Learned estimates of DFT results for materials that may not exist.

ML-r2SCAN meta-GGA predicts that CsTe2Cl6 (Fd-3m) has a reflectivity for light of wavelength 650 nm of 25.0 %.

ML-r²SCAN with HSE06 band edges gives a LaTe contact to β-Ga₂O₃ (010) (remark: this method failed a lab check) a Schottky barrier height for holes of 4.10 eV.